These calculated values have been blurred a little, so none is exact

[approximate HSE06] monoclinic HfO2, C on O's site next to In on Hf's site (remark: the host may rearrange around C_O–In_Hf(+5); the host may rearrange around C_O(+6); C_O(+6) may not be converged): binding energy (attraction positive) for C_O(+6) + In_Hf(-1) → C_O–In_Hf(+5) = 2.06 eV
[approximate HSE06] silicon, Se on Si's site next to interstitial F: binding energy at E_F = the conduction band's bottom = 0.68 eV
[approximate HSE06] α-Al2O3, F on the O sublattice directly beside substitutional La on the Al site (remark: the host may rearrange around F_O–La_Al(+3)): Fermi-level-dependent binding energy at the valence band's top = -0.49 eV